1. orthorhombic CsScMgSe3 (space group #63): ML-r2SCAN+rVV10 ΔE to next CB 0.17 eV
2. Y3Th4Zr2Ge6 (space group P4/mbm): ML-DFT-r2SCAN L* 75.8
3. O8H16PtN8Ni (space group P-1): ML-r2SCAN+rVV10 shifted to the HSE06 gap Δn (long-wavelength limit) 0.192
4. ZrIrB4 (space group Pbam): ML-DFT-r2SCAN abs. cross section per particle volume (small sphere in water, 700–1350 nm) 6.01 μm²/μm³
5. orthorhombic NiCuGe2 (space group #63): ML-DFT-r2SCAN λ × ρ_0 12.2 ×10⁻¹⁶ Ω m²
6. cubic Mn2Sc2O7 (space group #227): ML-r2SCAN+rVV10 Young modulus 339 GPa
7. rhombohedral K4BaV6O18 (space group #161): ML-DFT-r2SCAN separation of the two highest valence bands in the VBM spin channel 0.001 eV
8. monoclinic HfAsS (space group #12): ML-DFT-r2SCAN bare Drude plasma energy 2.38 eV
9. tetragonal IrThSi (space group #129): ML-DFT-r2SCAN energy width ΔE of the hyperbolic window 0.000 eV
10. hexagonal Th3Hg9PRu (space group #194): ML-DFT-r2SCAN cohesive energy of the solid 2.67 eV atom⁻¹
11. monoclinic Pd2Au2TiTe5 (space group #12): ML-r2SCAN+rVV10 V/N 23.9 Å³/atom
12. tetragonal AsIn2Te4 (space group #126): ML-r2SCAN+rVV10 maximum phonon frequency 205 1/cm